Surrogate-model predictions

According to estimated r²SCAN+rVV10, hexagonal TaSi2(0001) covered by C15 LuIr2(111) has a W_sep of 5.21 J/m².

At the estimated r²SCAN+rVV10 level, orthorhombic ThS2(001) covered by tetragonal CuAl2(110) (remark: this method failed a lab check: work of separation) shows a W_sep of 1.16 J/m².

According to estimated r²SCAN+rVV10, cubic RuGe(110) covered by ε-Cu15Si4(110) (remark: this method failed a lab check: work of separation) has a W_sep of 2.83 J/m².

According to estimated r²SCAN+rVV10, I-42d MgSiAs2(101) on I41/a SrMoO4(001) has a W_sep of 0.64 J/m².

At the estimated r²SCAN+rVV10 level, monoclinic SrBi2O4(100) covered by cubic CsPbF3(110) shows a W_sep of 0.22 J/m².

At the estimated r²SCAN+rVV10 level, Tl(0001) on LiYF4(101) (scheelite structure) (remark: this method failed a lab check: a work of adhesion's change between two substrates) shows a W_sep of 0.32 J/m².

At the estimated r²SCAN+rVV10 level, tetragonal MgF2(100) covered by cubic PtSn2(111) (remark: this method failed a lab check: work of separation) shows a W_sep of 0.26 J/m².

At the estimated r²SCAN+rVV10 level, P213 RhSi(100) on Fm-3m Au(100) shows a W_sep of 2.44 J/m².

According to estimated r²SCAN+rVV10, orthorhombic MgTe2O5(110) covered by cubic InP(110) has a W_sep of 0.58 J/m².

At the estimated r²SCAN+rVV10 level, hexagonal WC(10-10) covered by cubic LaSb(100) shows a W_sep of 1.79 J/m².

According to estimated r²SCAN+rVV10, P4/mmm MnPt(101) on F-43m ScAuSn(100) (remark: this method failed a lab check: work of separation) has a W_sep of 2.17 J/m².

At the estimated r²SCAN+rVV10 level, CsCl-type NdZn(110) covered by tetragonal TiAl3(112) shows a W_sep of 2.41 J/m².